Rough figures, taken from calculations and perturbed at random

Formula & Space group & Case & Method & Remark & Result \\
\hline
diamond cubic Si & - & Pt–O defect pair (Pt$_{\mathrm{Si}}$–O$_{\mathrm{i}}$) & approximate HSE & - & binding energy (positive if they attract) (Pt_Si(0) + O_i(0) → Pt_Si–O_i(0)) 0.31 eV \\
ordered Hf$_{0.5}$Zr$_{0.5}$O$_2$ & Pc, #7 & Sc–Sc defect pair (ScHf–ScHf), an ordered alloy & approximate HSE & - & binding energy (positive if they attract) (Sc_Hf(0) + Sc_Hf(0) → Sc_Hf–Sc_Hf(0)) 1.17 eV \\
polar orthorhombic HfO$_2$ & Pca2$_1$, #29 & N–N defect pair (NO–NO) & approximate HSE & - & binding energy (positive if they attract) (N_O(+1) + N_O(+2) → N_O–N_O(+3)) 3.04 eV \\
wurtzite AlN & P6$_3$mc, #186 & Sc–N defect pair (Sc$_{\mathrm{Al}}$–N$_{\mathrm{i}}$) & approximate HSE & - & binding energy (positive if they attract) (Sc_Al(0) + N_i(+2) → Sc_Al–N_i(+2)) 0.02 eV \\
fluorite CaF$_2$ & - & Y–vacancy defect pair (YCa–VF) & approximate HSE & - & binding energy (positive if they attract) (between neutral defects) 2.06 eV \\
zircon-type ZrSiO$_4$ & - & vacancy–H defect pair (V$_{\mathrm{Si}}$–H$_{\mathrm{i}}$) & approximate HSE & v_Si can rearrange into a lower defect & binding energy (positive if they attract) (v_Si(-4) + H_i(+1) → v_Si–H_i(-3)) 3.39 eV \\
monoclinic ZrO2 & P21/c & Ca on Zr's site next to Y on Zr's site & approximate HSE & - & binding energy (positive if they attract) (Fermi level at the conduction band's bottom) 0.01 eV \\
cubic GaAs & - & Cu–Zn defect pair (CuGa–ZnGa) & approximate HSE & - & binding energy (positive if they attract) (Fermi level at the conduction band's bottom) -0.73 eV \\
alpha-Al$_2$O$_3$ & - & La–La defect pair (LaAl–LaAl) & approximate HSE & - & binding energy (positive if they attract) (La_Al(0) + La_Al(+1) → La_Al–La_Al(+1)) 0.87 eV \\
cubic InP & F$\bar{4}$3m, #216 & O–H defect pair (O$_{\mathrm{P}}$–H$_{\mathrm{i}}$) & approximate HSE & O_P–H_i(0) has rearranged away from the named sites & binding energy (positive if they attract) (between neutral defects) 1.83 eV \\
zinc blende AlAs & - & Te–vacancy defect pair (TeAs–VAl) & approximate HSE & v_Al can rearrange into a lower defect & binding energy (positive if they attract) (Fermi level at the conduction band's bottom) 1.58 eV \\
α-GaN & - & Sn–vacancy defect pair (SnGa–VGa) & approximate HSE & - & binding energy (positive if they attract) (Sn_Ga(+1) + v_Ga(-1) → Sn_Ga–v_Ga(0)) 0.92 eV \\
zinc blende ZnS & - & Na–Na defect pair (NaZn–NaZn) & approximate HSE & - & binding energy (positive if they attract) (Na_Zn(-1) + Na_Zn(-1) → Na_Zn–Na_Zn(-2)) -0.59 eV \\
HfSiO$_4$ & I4$_1$/amd, #141 & P–Y defect pair (PSi–YHf) & approximate HSE & - & binding energy (positive if they attract) (P_Si(+1) + Y_Hf(-1) → P_Si–Y_Hf(0)) 0.47 eV \\
wurtzite ZnO & - & Na–vacancy defect pair (NaZn–VZn) & approximate HSE & a level of Na_Zn may be missing & binding energy (positive if they attract) (Fermi level at the conduction band's bottom) -0.85 eV \\
MgO & Fm$\bar{3}$m, #225 & Ga–H defect pair (Ga$_{\mathrm{Mg}}$–H$_{\mathrm{i}}$) & approximate HSE & - & binding energy (positive if they attract) (between neutral defects) 3.03 eV \\
3C-SiC & F-43m & B on C's site next to N on C's site & approximate HSE & - & binding energy (positive if they attract) (B_C(0) + N_C(+1) → B_C–N_C(+1)) -0.33 eV \\
alpha-quartz SiO$_2$ & P3$_2$21, #154 & P–Sn defect pair (PSi–SnSi) & approximate HSE & the host may rearrange around P_Si–Sn_Si(-1) & binding energy (positive if they attract) (P_Si(-1) + Sn_Si(0) → P_Si–Sn_Si(-1)) 2.18 eV \\
InGaZnO$_4$ & P2/m, #10 & Li–H defect pair (Li$_{\mathrm{Zn}}$–H$_{\mathrm{i}}$), an ordered alloy & approximate HSE & - & binding energy (positive if they attract) (Fermi level at the valence band's top) 0.21 eV \\
bixbyite In$_2$O$_3$ & - & Hf–Sn defect pair (HfIn–SnIn) & approximate HSE & - & binding energy (positive if they attract) (Hf_In(+1) + Sn_In(+1) → Hf_In–Sn_In(+2)) -0.32 eV \\
beta-Ga2O3 & C2/m & N on O's site next to a vacancy of Ga & approximate HSE & N_O–v_Ga(-4) may not be converged; N_O–v_Ga can rearrange into a lower defect; v_Ga can rearrange into a lower defect & binding energy (positive if they attract) (N_O(-1) + v_Ga(-3) → N_O–v_Ga(-4)) -1.04 eV \\
diamond-cubic Ge & - & S–S defect pair (SGe–SGe) & approximate HSE & - & binding energy (positive if they attract) (between neutral defects) 0.81 eV \\
2H-MoS2 & P63/mmc & vacancy of S next to interstitial H & approximate HSE & - & binding energy (positive if they attract) (Fermi level at the valence band's top) 1.03 eV \\
hexagonal La2O3 & P-3m1 & vacancy of La next to interstitial H & approximate HSE & the host may rearrange around v_La–H_i(0); the host may rearrange around v_La(-1) & binding energy (positive if they attract) (v_La(-1) + H_i(+1) → v_La–H_i(0)) 1.52 eV \\
diamond (C) & - & O–P defect pair (OC–PC) & approximate HSE & - & binding energy (positive if they attract) (O_C(-1) + P_C(0) → O_C–P_C(-1)) 5.19 eV \\
anatase TiO$_2$ & - & Al–Y defect pair (AlTi–YTi) & approximate HSE & the host may rearrange around Y_Ti(+1) & binding energy (positive if they attract) (Al_Ti(-1) + Y_Ti(+1) → Al_Ti–Y_Ti(0)) 0.94 eV \\
cubic Sc$_2$O$_3$ & Ia$\bar{3}$, #206 & Si–H defect pair (Si$_{\mathrm{Sc}}$–H$_{\mathrm{i}}$) & approximate HSE & - & binding energy (positive if they attract) (between neutral defects) 2.91 eV \\
zinc blende GaP & F$\bar{4}$3m, #216 & Mg–N defect pair (MgGa–NP) & approximate HSE & - & binding energy (positive if they attract) (between neutral defects) 0.82 eV \\